Surrogate-model predictions

## α-quartz SiO2, interstitial O next to interstitial Si
ML-HSE06 results
complex binding energy, O_i(-1) + Si_i(+1) → O_i–Si_i(0): 5.02 eV

## monoclinic HfO2, nearest-neighbour configuration of the P_O substitutional defect and substitutional Sc on the Hf site
ML-HSE06 results
equilibrium binding energy at the host's own trapped hole's level: 1.57 eV

## silicon, nearest-neighbor pair of zinc at a silicon site and aluminum replacing a silicon atom
surrogate HSE06 results
binding energy (positive if they attract) (Al_Si(-1) + Zn_Si(+1) → Al_Si–Zn_Si(0)): 1.16 eV

## 4H-SiC (P63mc), N_C-Y_C pair
ML-predicted HSE06 results
binding energy for N_C(+1) + Y_C(0) → N_C–Y_C(+1): 0.66 eV

## monoclinic ZrO2, nearest-neighbor pair of La on the Zr site and Ga on the O site
ML-HSE06 results
E_B (neutral): 3.01 eV

## C (Fd-3m), Ga on C's site next to S on C's site
ML-HSE06 results
stabilization energy of the pair in Ga_C(-1) + S_C(+2) → Ga_C–S_C(+1): 2.71 eV

## 2H-molybdenum(IV) sulfide (P63/mmc), complex of interstitial vanadium and Mo-site Sc
ML-HSE06 hybrid DFT results
binding energy E_b (Fermi energy at the conduction band edge, positive means attraction): 1.25 eV

## hexagonal La2O3, interstitial Cu next to interstitial Fe
surrogate HSE06 results
binding energy for E_F pinned at the conduction band's bottom: 0.38 eV

## zinc-blende GaAs, Y on the Ga site next to a C interstitial
ML-estimated HSE06 results
binding energy (positive if they attract) (between neutral defects): 0.39 eV

## α-Al2O3, first-neighbour pair formed by the Cl-on-O substitution and the Be-on-Al substitution
ML-HSE06 results
binding energy (Fermi level at the conduction band's bottom): 0.9 eV

## wurtzite GaN, Mn_Ga-P_N complex
estimated HSE06 results
binding energy (positive if they attract) (between neutral defects): 0.64 eV

## HfZrO4 (Pc), N substituting for O next to S replacing an O atom, an ordered alloy
ML-HSE06 results
fixed-charge binding energy (q = +7): 0.37 eV